Estimates from a network trained on simulations for possibly hypothetical materials.

ML-r2SCAN+rVV10 gives B18H18N8NiO2 (#2) an elastic stiffness C44 of 11.0 GPa.